Zn5Si2Ag10Sn3O20 (P-1) by ML-DFT-r2SCAN => rigidity modulus 26.2 GPa
Gd6Mg2Zn53Ga2 (R-3m) by ML-DFT-r2SCAN => bulk modulus B_0 89 GPa